Surrogate-model predictions

ML-r²SCAN+rVV10 gives a film of hexagonal Be (0001) on orthorhombic TaNi3 (100) a work of interfacial separation of 4.4 J m⁻².
ML-r²SCAN+rVV10 predicts that Cmme Pb2OClF(010) on Fm-3m BaS(100) has a work of interfacial separation of 0.24 J m⁻².